Within ML-DFT (r2SCAN), ScPdF5 (scandium palladium fluoride) [P-1] (remark: without LO-TO splitting) is found to have a highest optical phonon frequency at Γ of 599 cm^-1. Cs2AgTaSe4 (cesium silver tantalum selenide) [C2/m] was studied in ML-r2SCAN+rVV10 (remark: without LO-TO splitting), where its highest optical phonon frequency at Γ equals 282 cm^-1. Cr(MnO4)F [C2/c] was studied in ML-r2SCAN+U (remark: without LO-TO splitting), where its highest optical phonon frequency at Γ equals 860 cm^-1. Within ML-r2SCAN+U, MnTiPbO6 (manganese titanium lead oxide) [P4_2nm] (remark: without LO-TO splitting) is found to have a highest optical phonon frequency at Γ of 759 cm^-1. Cs2Ti2GeTeO9 [P2_1/m] was studied in ML-hybrid DFT (HSE06) (remark: without LO-TO splitting), where its highest optical phonon frequency at Γ equals 961 cm^-1. Within ML-r2SCAN+U, Sc2MnHfO6 (scandium manganese hafnium oxide) [R3] (remark: without LO-TO splitting) is found to have a highest optical phonon frequency at Γ of 667 cm^-1. V6CrCdO17 (vanadium chromium cadmium oxide) [P2_1/c] was studied in ML-r2SCAN+U (remark: without LO-TO splitting), where its highest optical phonon frequency at Γ equals 1024 cm^-1. Within ML-r2SCAN+U, SbMgO3 [P-1] (remark: without LO-TO splitting) is found to have a highest optical phonon frequency at Γ of 721 cm^-1.